Estimates from a network trained on simulations for possibly hypothetical materials (not first-principles results)

With ML-r2SCAN, quasi-harmonic to first order, we obtain for La4MgAl3In3Ga6 (space group Im-3m) a r²SCAN orientation-averaged coefficient of linear thermal expansion at 300 K of 16.3 10⁻⁶/K.

Calculations on CdCu2GeTe4 (space group Aea2, #41) with ML-r2SCAN+rVV10 yield an orientation-averaged linear expansion coefficient α(300 K) of 9.4 10⁻⁶/K.

Calculations on O8Ra3V2 (space group R-3m, #166) with ML-DFT-r2SCAN yield an orientation-averaged linear expansion coefficient α(300 K) of 14.8 10⁻⁶/K.

With ML-r2SCAN, quasi-harmonic to first order, we obtain for F4La2LiO8Ta2Y (space group P-1, #2) a r²SCAN orientation-averaged coefficient of linear thermal expansion at 300 K of 10.6 10⁻⁶/K.

With ML-r2SCAN, quasi-harmonic to first order, we obtain for CoZnZr3 (space group I4mm, #107) a r²SCAN orientation-averaged coefficient of linear thermal expansion at 300 K of 9.0 10⁻⁶/K.

Calculations on Ti5Os4B8 (space group Immm) with ML-r2SCAN, quasi-harmonic to first order yield a r²SCAN orientation-averaged coefficient of linear thermal expansion at 300 K of 5.7 10⁻⁶/K.

Calculations on CSSe3Zn3 (space group P-1, #2) with ML-DFT-r2SCAN yield an orientation-averaged linear expansion coefficient α(300 K) of 10.4 10⁻⁶/K.

With ML-r2SCAN+rVV10, quasi-harmonic to first order, we obtain for Al5Cu2Ru8Sn2Si3 (space group C2/m) a r²SCAN orientation-averaged coefficient of linear thermal expansion at 300 K of 8.4 10⁻⁶/K.

With ML-DFT-r2SCAN, we obtain for Pd3Te8 (space group R-3, #148) an orientation-averaged linear expansion coefficient α(300 K) of 14.4 10⁻⁶/K.

With ML-r2SCAN, quasi-harmonic to first order, we obtain for Y6Ti4P5Se7 (space group C2/m) a r²SCAN orientation-averaged coefficient of linear thermal expansion at 300 K of 10.7 10⁻⁶/K.

With ML-r2SCAN, quasi-harmonic to first order, we obtain for La6Ge2P6C9 (space group Cm) a r²SCAN orientation-averaged coefficient of linear thermal expansion at 300 K of 7.5 10⁻⁶/K.

With ML-r2SCAN, quasi-harmonic to first order, we obtain for Ir3La2Ni3Si14 (space group R-3c, #167) a r²SCAN orientation-averaged coefficient of linear thermal expansion at 300 K of 8.0 10⁻⁶/K.

With ML-r2SCAN, quasi-harmonic to first order, we obtain for Mg6Sn7Zn16 (space group Fm-3m, #225) a r²SCAN orientation-averaged coefficient of linear thermal expansion at 300 K of 21.6 10⁻⁶/K.

With ML-DFT-r2SCAN, we obtain for Li2Te (space group Fm-3m, #225) an orientation-averaged linear expansion coefficient α(300 K) of 23.4 10⁻⁶/K.

Calculations on O5Ta4 (space group P4_2/nmc, #137) with ML-DFT-r2SCAN yield an orientation-averaged linear expansion coefficient α(300 K) of 4.9 10⁻⁶/K.

With ML-DFT-r2SCAN, we obtain for C2N3 (space group I2_12_12_1, #24) an orientation-averaged linear expansion coefficient α(300 K) of 20.0 10⁻⁶/K.